Estimated by a model fitted to DFT

formula & method & remark & W$_{sep}$ [J m⁻²] \\
\hline
P21/c Pd7Se2(10-1) on I41/amd In2S3(001) & estimated r2SCAN+rVV10 & this method failed a lab check: work of separation & 1.2 \\
Ca$_{3}$SiO (100) [Pnma] with a Si (110) [Fd$\bar{3}$m] overlayer & estimated r2SCAN+rVV10 & - & 1.9 \\
BaS (100) [Fm$\bar{3}$m] with a BaSiF$_{6}$ (10$\bar{1}$0) [R$\bar{3}$m] overlayer & estimated r2SCAN+rVV10 & - & 0.3 \\
Pb (111) on top of BiOCl (001) & estimated r2SCAN+rVV10 & this method failed a lab check: a work of adhesion's change between two substrates & 0.3 \\
P6/mmm AlB2(0001) on I-42m NiSi3P4(102) & estimated r2SCAN+rVV10 & this method failed a lab check: work of separation & 1.4 \\
P4/mbm Mo3B2(201) on Pm-3m TiRu(110) & estimated r2SCAN+rVV10 & - & 5.4 \\
Pmc21 AlGaN2(010) [wurtzite (10-10)] on F-43m CdS(110) & estimated r2SCAN+rVV10 & - & 1 \\
Hf$_{3}$Si$_{2}$ (110) [P4/mbm] with a RuAl (111) [Pm$\bar{3}$m] overlayer & estimated r2SCAN+rVV10 & - & 5.6 \\